Surrogate-model predictions

estimated HSE06 predicts that N on Te's site next to interstitial F in zinc-blende CdTe (space group F-43m) has a binding energy (positive if they attract) (Fermi level at the conduction band's bottom) of -0.2 eV.
ML-HSE06 gives a pair made of Zr-site Si and Zr-site W in m-ZrO2 (remark: shallow levels aren't counted) a transition level above valence band (+3/+2) of 0.34 eV.
estimated HSE06 predicts that a pair made of N-site S and a vacancy on the N sublattice in beta-Si3N4 has a binding energy (positive if they attract) (Fermi level at the valence band's top) of -1.26 eV.
ML-r²SCAN predicts that interstitial Fe (Fe_{i}) diffusion in wurtzite BeO (q=+2) has a migration barrier of 1.68 eV.
ML-HSE06 gives a pair made of a Cu interstitial defect and a N interstitial defect in cubic C (space group Fd-3m) a binding energy (positive if they attract) (Cu_i(0) + N_i(-1) → Cu_i–N_i(-1)) of 2.15 eV.
ML-predicted HSE06 gives Ta on B's site next to a vacancy of As in cubic BAs (space group F-43m) a binding energy (positive if they attract) (Ta_B(+1) + v_As(-1) → Ta_B–v_As(0)) of 3.04 eV.
ML-estimated HSE06 predicts that a pair made of N-site Cl and N-site O in h-BN (remark: shallow levels aren't counted) has a transition level above valence band (+1/0) of 4.37 eV.
ML-predicted HSE06 gives a pair made of S on a lattice site and a Ni interstitial defect in diamond cubic Si (space group Fd-3m) a binding energy (positive if they attract) (between neutral defects) of 0.43 eV.